Machine-learning estimates for materials that may not exist (not simulated directly).

When In3AgAs2Se2 [Fmm2] is calculated with ML-HSE, the predicted band gap is 0.4 eV. We ran ML-r²SCAN+rVV10 on Pnma YScO3(100) on P4/nmm AcOCl(001), fit 2 (remark: this method failed a lab check) and found that its work of separation is 0.7 J/m². We ran ML-r²SCAN on YNbRh2Bi2 [Pmn21] (remark: without LO-TO splitting) and found that its highest zone-center phonon frequency is 223 cm⁻¹. We ran an ML model of a dielectric-dependent hybrid with spin–orbit coupling on the SrZrO3/Ba0.5Pb0.5TiO3 heterojunction, strained to CaTiO3 (001) (remark: this method failed a lab check) and found that its electron barrier from the first layer into the second is -1.9 eV. We ran ML-r²SCAN on a Mg6Te3SeS2(10-11) slab [R-3m] (from the bulk band edges) and found that its ionization potential is 5.2 eV. We ran ML-r²SCAN on a Rh4AgCu3S8(11-20) slab [R3m] and found that its surface energy is 0.9 J/m². When amorphous Zr29.1Mg6.4O64.5 is calculated with ML-r²SCAN with HSE06's shift (remark: a learned potential made the glass; this method failed a lab check), the predicted Tauc gap is 5.2 eV. We ran ML-r²SCAN on a Rh2Fe(001) slab [Cmcm] and found that its surface energy is 2.2 J/m².